# Machine-learning estimates for materials that may not exist (not first-principles results)

Calculations on Nb (110) bonded to RhSi (001) with ML-r²SCAN+rVV10 (remark: this method failed a lab check) yield a work of adhesion (limited to the metal's work of cohesion) of 4.12 J m⁻².
Calculations on Ca (001) bonded to Ni$_{2}$B (101) with ML-r²SCAN+rVV10 (remark: this method failed a lab check) yield a work of adhesion (limited to the metal's work of cohesion) of 1.14 J m⁻².